Estimated by a model fitted to DFT

Compound; Theory; Remark; Work of separation [J/m²]
bcc Li (110) on top of tetragonal TiH2 (112); ML-estimated r2SCAN+rVV10; -; 1.42
Im-3m W(111) on Pm-3n Nb3Au(111); ML-estimated r2SCAN+rVV10; -; 6.27
I4/mmm VNi3(112) on P6222 NbSi2(0001); ML-estimated r2SCAN+rVV10; -; 5.24
monoclinic Ir4Si5 (001) on top of cubic GaSb (110); ML-estimated r2SCAN+rVV10; this method failed a lab check: work of separation; 1.57